Machine-learning estimates, not calculations

film of TiRe(110) on SrSe(100) by estimated r2SCAN+rVV10 (remark: this method failed a lab check: work of separation) -> work of separation W_sep 1.42 J m-2
film of AuSn₄(001) on CdF₂(111) by estimated r2SCAN+rVV10 (remark: this method failed a lab check: work of separation) -> work of separation W_sep 0.41 J m-2
Sr(111)/fluorite-type ThO₂(111) by estimated r2SCAN+rVV10 (remark: this method failed a lab check: a work of adhesion's change between two substrates) -> work of separation W_sep 0.6 J m-2
Pm-3m ScPt3(100) on Pm-3m PrHg(110) by estimated r2SCAN+rVV10 -> work of separation W_sep 3.41 J m-2
Fm-3m ZrB12(111) on I4/mcm Zr2Ni(110) by estimated r2SCAN+rVV10 -> work of separation W_sep 6.83 J m-2
film of Pb(100) on Nb₂GaC(0001) by estimated r2SCAN+rVV10 -> work of separation W_sep 2.56 J m-2
film of ZrTe₂(0001) on BeS(111)B by estimated r2SCAN+rVV10 (remark: this method failed a lab check: work of separation) -> work of separation W_sep 0.41 J m-2
Fddd TiSi2(001) on P3121 AlPO4(0001) by estimated r2SCAN+rVV10 (remark: this method failed a lab check: work of separation) -> work of separation W_sep 1.83 J m-2
I41/a CaMoO4(112) on P21/m PbTi3O7(001) by estimated r2SCAN+rVV10 -> work of separation W_sep 0.89 J m-2
Pm-3m CuAu3(100) on Fm-3m Rh(100) by estimated r2SCAN+rVV10 -> work of separation W_sep 3.71 J m-2
film of NaF(100) on BaNiF₆(101̄0) by estimated r2SCAN+rVV10 -> work of separation W_sep 0.28 J m-2
film of TbTe(100) on HfSiS(001) by estimated r2SCAN+rVV10 -> work of separation W_sep 0.64 J m-2
film of CuAl(112̄) on TaB₂(101̄1) by estimated r2SCAN+rVV10 -> work of separation W_sep 2.65 J m-2
Rh(001)/rock salt-type LiCl(001) by estimated r2SCAN+rVV10 (remark: this method failed a lab check: a work of adhesion's change between two substrates) -> work of separation W_sep 0.64 J m-2
film of CaO₂(001) on NdPdBi(100) by estimated r2SCAN+rVV10 -> work of separation W_sep 2 J m-2
film of MgAg(110) on Hf(101̄0) by estimated r2SCAN+rVV10 -> work of separation W_sep 2.5 J m-2